# A fitted model's guesses for real and hypothetical materials (not calculations)

magnesium nitride [#194], Vac_{N} center; ML-DD-RSH-CAM (remark: further charges may be stable); ε(+1/0) − E_v: 3.17 eV
Al4C2SeS [#82], F_{Se} center; ML-r²SCAN with HSE06 band edges (remark: further charges may be stable); ε(+1/0) − E_v: 2.24 eV
C2S [#62], As_{Si} center; ML-DFT-HSE06 (remark: further charges may be stable); ε(+1/0) − E_v: 4.02 eV
Zn2GeSiN4 [#1], Ge_{Zn} center; ML-r²SCAN+rVV10 with HSE06 band edges (remark: further charges may be stable); ε(+1/0) − E_v: 3.23 eV
Ag4HgGe2S7 [#9], Al_{Ge} center; ML-DFT-HSE06 (remark: further charges may be stable); ε(+1/0) − E_v: 0.04 eV
NaCuZrS3 [#63], Sr_{Cu} center; ML-DFT-HSE06 (remark: further charges may be stable); ε(+1/0) − E_v: 1.40 eV
SrZr(PO4)2 [P-1], Pr on Sr's site; ML-DFT-HSE06 (remark: further charges may be stable; 4f levels left out); ε(+1/0) − E_v: 5.03 eV
LaLuMgO4 [R-3], Pm on Mg's site; ML-r²SCAN with HSE06 band edges (remark: further charges may be stable; 4f levels left out); ε(+1/0) − E_v: 4.83 eV